Approximate values from a learned model for known or invented materials

compound; space group; functional; universal elastic anisotropy (AU)
rhombohedral CaMgAl9VZn3; R-3m, #166; ML-r2SCAN; 0.23
trigonal Sr3ZnSi2O8; P-3m1, #164; ML-r2SCAN; 1.0